Q: What does ML-r2SCAN on a learned potential's paths give for Y vacancy hopping in Y3NbO7 [Cmcm] (ion charge: 3, path: the easiest)?
A: The migration energy ΔE_m is 2.25 eV.

Task: estimate the ML-r²SCAN result for Fe2PdPt [I-4m2].
Answer: unscreened plasma frequency 5.95 eV

Q: What does ML-r²SCAN give for Ba5Sr4Nd3Au2 [R-3]?
A: The ρ(300 K) is 150 μΩ-cm.

Task: estimate the ML model of a dielectric-dependent hybrid + SOC result for the β-(InxGa1−x)2O3 (x = 0.125)/β-AlInxGa1−xO3 (x = 0.5) heterojunction (substrate: β-Al1.25In0.5Ga0.25O3(−201)) (remark: this method failed a lab check).
Answer: conduction band offset ΔE_c (positive if lower in β-In0.25Ga1.75O3) 0.36 eV